Learned estimates of DFT results for real and hypothetical materials (not calculations):

At the ML-DD-RSH-CAM level, Ge_i in Sr2GeO4 (I4/mmm, no. 139) (remark: further charges may be stable) shows a (−1/0) charge transition level above the VBM of 5.1 eV.
According to ML-PBEsol + spin-orbit coupling, CrRuP2 (P63/mmc, no. 194) has a ρ(300 K) of 55 μΩ-cm.